These calculated values have been blurred a little, so none is exact.

Going by approximate HSE06, the binding energy (positive if they attract) (between neutral defects) for a F interstitial defect paired with a Ti dopant on a Zr site (Fᵢ–Ti_Zr) in monoclinic ZrO₂ (No. 14) (remark: the host may rearrange around Ti_Zr–F_i(0); Ti_Zr–F_i can rearrange into a lower defect; the host may rearrange around F_i(0); F_i can rearrange into a lower defect) should be about 0.5 eV.
Approximate HSE06 predicts the binding energy (positive if they attract) (between neutral defects) for a F dopant on an O site paired with a Ca dopant on an Y site (FO–CaY) in C-type Y₂O₃ to be 4.77 eV.
For the binding energy (positive if they attract) (between neutral defects) of Ga on Hf's site next to Ga on Hf's site in HfZrO4 (Pc, an ordered alloy) (remark: the host may rearrange around Ga_Hf–Ga_Hf(0)), approximate HSE06 yields 1.72 eV.
The binding energy (positive if they attract) (between neutral defects) for a native N interstitial paired with a Mn dopant on a Ga site (Nᵢ–Mn_Ga) in wurtzite GaN, according to approximate HSE06, is about 2.05 eV.
In approximate HSE06, the binding energy (positive if they attract) (between neutral defects) associated with a vacancy of Ge next to interstitial F in zinc-blende SiGe (F-43m, an ordered alloy) (remark: v_Ge–F_i(0) can rearrange into a lower defect; v_Ge–F_i can rearrange into a lower defect; v_Ge(0) can rearrange into a lower defect; F_i can rearrange into a lower defect) is 2.44 eV.
Based on approximate HSE06, the binding energy (positive if they attract) (between neutral defects) for a Ga vacancy paired with a Si dopant on a Ga site (VGa–SiGa) in beta-Ga₂O₃ (remark: Si_Ga–v_Ga can rearrange into a lower defect; v_Ga can rearrange into a lower defect) is estimated at about 2.77 eV.
Within approximate HSE06, the binding energy (positive if they attract) (between neutral defects) for a Sb dopant on a Ge site paired with a Ga dopant on a Ge site (SbGe–GaGe) in argutite (GeO₂) comes to 3.5 eV.
